All results below come from a machine-learned surrogate that estimates what the named method would give; none is a calculation or measurement. Some random noise has been added.

For the W interstitial attached to a single AsV defect in diamond cubic elemental silicon, the trap binding energy (last interstitial only, all species neutral, positive if trapped) at the estimated hybrid DFT (HSE06) level of theory is about 3.5 eV.
Entry for the Ti$_{2}$Ga$_{3}$/Si(001) interface with the Ru_i defect (remark: an idealized interface): estimated DFT (r2SCAN) segregation energy (best interface site versus semiconductor bulk, negative values favour pile-up) = -2.5 eV.
With the estimated DFT (r2SCAN) functional, the best-site segregation energy (interface minus semiconductor interior) for ZrGa on Si(110) with Te at a site normally held by Si at the interface (remark: an idealized interface) works out to -1.79 eV.
With exchange and correlation described by estimated hybrid DFT (HSE06), the interstitial trapping energy (energy before capture minus energy after, neutral charge states throughout) for the complex formed when interstitial Cu joins a complex of one vacancy and one S on adjoining lattice sites in diamond cubic Si (Fd-3m) is 3.7 eV.
Density functional theory with estimated hybrid DFT (HSE06) puts the association energy for neutral defects (positive if bound) for a substitutional magnesium dopant complexed with a substitutional vanadium dopant in diamond-cubic germanium (Fd$\bar{3}$m, no. 227) at about 1.6 eV.
The value we adopt for the estimated hybrid DFT (HSE06) vacancy-dopant cluster binding energy (amount by which the neutral cluster lies below all its isolated neutral parts) of a complex of one vacancy and two C and one Zn on adjoining lattice sites in Si (silicon) is 2.1 eV.
